Output of a DFT surrogate (not simulated directly).

Q: What does ML-r²SCAN+rVV10 give for Rh(111) on a Sn-terminated Zr2SnC(0001) substrate (remark: this method failed a lab check)?
A: The interface separation energy is 3.9 J/m2.

Task: estimate the ML-DFT (r2SCAN) result for the interface between Os3Sr and a-Al2O3 (remark: a learned potential made the glass; this method failed a lab check).
Answer: effective work function 3.3 eV

Q: What does ML-DFT (r2SCAN) give for orthorhombic AlCoSn4 in Pmma?
A: The E_f is 0.1 eV atom⁻¹.

Task: estimate the ML-hybrid DFT (HSE06) result for Ca2GaTaS6 in P21/c.
Answer: static dielectric constant 48